Properties predicted by machine learning (not first-principles results):

When BaPdZnGa (R3m) is calculated with ML-r2SCAN+rVV10, the speed of longitudinal sound waves is 3.5 km/s.

We ran ML-r²SCAN on TiCu4Zn5 (P4/mmm, no. 123) and found that its speed of longitudinal sound waves is 5.0 km/s.

We ran ML-r²SCAN on Sr6Mg2Ga6CoAgPt (Imm2) and found that its speed of longitudinal sound waves is 3.7 km/s.

We ran ML-r²SCAN on MgV7Cr35CoPt14 (P-4m2, no. 115) and found that its speed of longitudinal sound waves is 5.0 km/s.

We ran ML-r²SCAN on Dy3Hf2Co2Si8 (I4_1/amd, no. 141) and found that its speed of longitudinal sound waves is 5.6 km/s.

When YScAl2 (P4/mmm, no. 123) is calculated with ML-r²SCAN, the speed of longitudinal sound waves is 5.9 km/s.

We ran ML-r²SCAN on Zr5Pb3As (P6_3/mcm, no. 193) and found that its speed of longitudinal sound waves is 4.6 km/s.

We ran ML-r²SCAN on YCaNi4Si2 (P-6m2, no. 187) and found that its speed of longitudinal sound waves is 5.6 km/s.

When Ti3V2In4Ni2O18 (R3, no. 146) is calculated with ML-r2SCAN+U, the speed of longitudinal sound waves is 7.1 km/s.

We ran ML-r²SCAN on NiRhPdGa2 (P4/nmm) and found that its speed of longitudinal sound waves is 5.1 km/s.

When Dy2SbSe2 (I4/mmm) is calculated with ML-r²SCAN, the speed of longitudinal sound waves is 3.8 km/s.

When Sr2Y4Zn9Ga15 (P2/m, no. 10) is calculated with ML-r²SCAN, the speed of longitudinal sound waves is 4.6 km/s.

When Cu8Au (I4/mmm, no. 139) is calculated with ML-r²SCAN, the speed of longitudinal sound waves is 4.7 km/s.

We ran ML-r²SCAN on Cr4PdPt3W3 (R-3m, no. 166) and found that its speed of longitudinal sound waves is 4.7 km/s.

When Zn3Ge4O10(O2) (Cc) is calculated with ML-r2SCAN+rVV10, the speed of longitudinal sound waves is 6.3 km/s.

When Ba3Al2GaGe (Imm2) is calculated with ML-r²SCAN, the speed of longitudinal sound waves is 3.7 km/s.

When ScNbGa6 (P4/mmm, no. 123) is calculated with ML-r²SCAN, the speed of longitudinal sound waves is 4.9 km/s.

When Hf3SiB (Cmcm, no. 63) is calculated with ML-r²SCAN, the speed of longitudinal sound waves is 5.2 km/s.

When Ba10La2Zn3Te5O30 (P2/c, no. 13) is calculated with ML-r²SCAN, the speed of longitudinal sound waves is 5.2 km/s.

We ran ML-r²SCAN on ScSmB4 (P6/mmm) and found that its speed of longitudinal sound waves is 8.4 km/s.

We ran ML-r²SCAN on FeNi6Pt (P4/mmm, no. 123) and found that its speed of longitudinal sound waves is 5.6 km/s.

We ran ML-r²SCAN on RbZn2(BO3)Cl2 (R32) and found that its speed of longitudinal sound waves is 4.3 km/s.

When Y5Bi2Te5S3 (P6_3/mmc, no. 194) is calculated with ML-r2SCAN+rVV10, the speed of longitudinal sound waves is 3.7 km/s.

When Zr2Ni2GaP (I-42d, no. 122) is calculated with ML-r²SCAN, the speed of longitudinal sound waves is 6.2 km/s.